Surrogate-model predictions

We ran ML-estimated r²SCAN+rVV10 on RuO2(101) [P42/mnm]/BaS(100) [Fm-3m] (remark: this method failed a lab check: work of separation) and found that its separation work is 0.97 J m-2. When I4/mmm Ba3In2O6(001) on P63/mmc SrAgP(10-10) is calculated with ML-estimated r²SCAN+rVV10, the separation work is 0.84 J m-2. When ZnSnSb2(110) [I-42d]/CdTe(110) [F-43m] is calculated with ML-estimated r²SCAN+rVV10, the separation work is 0.92 J m-2. We ran ML-estimated r²SCAN+rVV10 on P63/mmc TaS2(0001) on Cmcm ScSi(001) and found that its separation work is 1.38 J m-2. When Co2FeAl(111) [Fm-3m]/Sm(0001) [P63/mmc] is calculated with ML-estimated r²SCAN+rVV10, the separation work is 3.65 J m-2. When Pmmn Cu3Al(100) on Fm-3m Ir(100) is calculated with ML-estimated r²SCAN+rVV10, the separation work is 4.88 J m-2. We ran ML-estimated r²SCAN+rVV10 on Ba3GeO(010) [Pnma]/FeS2(100) [Pa-3] and found that its separation work is 1.12 J m-2. When IrSi(011) [Pnma]/LaOF(001) [P4/nmm] is calculated with ML-estimated r²SCAN+rVV10 (remark: this method failed a lab check: work of separation), the separation work is 0.99 J m-2. We ran ML-estimated r²SCAN+rVV10 on CdZnTe2(100) [P-4m2] [zincblende (110)]/HgCdTe2(112) [P-4m2] [zincblende (110)] and found that its separation work is 0.76 J m-2. We ran ML-estimated r²SCAN+rVV10 on ThN(100) [Fm-3m]/CdSnP2(100) [I-42d] (remark: this method failed a lab check: work of separation) and found that its separation work is 1.42 J m-2. We ran ML-estimated r²SCAN+rVV10 on the Mg(0001)/Hf-terminated orthorhombic perovskite-structured SrHfO3(010) interface (remark: this method failed a lab check: a work of adhesion's change between two substrates) and found that its ideal work of separation (W_sep) is 0.81 J m-2. We ran ML-estimated r²SCAN+rVV10 on BaPbO3(121) [Imma]/CsAu(110) [Pm-3m] and found that its separation work is 0.76 J m-2. When Cr3Si(100) [Pm-3n]/Pa(101) [I4/mmm] is calculated with ML-estimated r²SCAN+rVV10, the separation work is 4.41 J m-2. When SrTiO3(100) [Pm-3m]/SrN2O6(100) [Pa-3] is calculated with ML-estimated r²SCAN+rVV10, the separation work is 0.61 J m-2. When NbRh3(100) [Pm-3m]/SrTa2O6(100) [Pnma] is calculated with ML-estimated r²SCAN+rVV10 (remark: this method failed a lab check: work of separation), the separation work is 1.51 J m-2. When Sb(0001) [R-3m]/MgBr2(0001) [P-3m1] is calculated with ML-estimated r²SCAN+rVV10 (remark: this method failed a lab check: work of separation), the separation work is 0.19 J m-2.